* melt-quenched amorphous TeO₂–Al₂O₃ (71.8 mol% TeO₂, 28.2 mol% Al₂O₃): ML-r2SCAN (remark: a learned potential made the glass) form. energy -2.1 eV atom⁻¹
* melt-quenched amorphous Y₆₉Al₄N₂₇ (at.%, 2.877 g/cc): ML-r²SCAN+rVV10 (remark: a learned potential made the glass) energy of formation from the elements -0.7 eV atom⁻¹
* InAs (001) covered by ZrGa₂: ML-r2SCAN interfacial energy per unit area (γ_int) 0.5 J/m2
* film of BaZrO₃ (100) on SrSe (100): ML-r²SCAN+rVV10 with HSE06 band edges VBO (BaZrO₃ − SrSe) -2.2 eV
* Br₆NaPuRb (space group P3̄1c, no. 163): ML-HSE06 predicted bandgap 2.2 eV
* Ga₄O₉Sb₂ (space group P2₁2₁2, no. 18): ML-r2SCAN electronic dielectric constant 4.0
* film of ZnGeP₂ (100) on Ge₂Sb₂Te₅ (0001): ML-r²SCAN+rVV10 with HSE06 band edges VBO (ZnGeP₂ − Ge₂Sb₂Te₅) -0.4 eV
* EuH₂O₄Si (space group I4̄2d, no. 122), (110) facet: ML-r2SCAN surface energy γ 0.6 J/m2